Neural-network predictions for possibly hypothetical materials (not first-principles results)

[ML-hybrid DFT (HSE06)] Sr3Ga3PaSi2O14 [P321]: ion-clamped dielectric constant = 3.1
[ML-DFT (r2SCAN)] BaLa2Be3B8O19 [C2]: ion-clamped dielectric constant = 3.1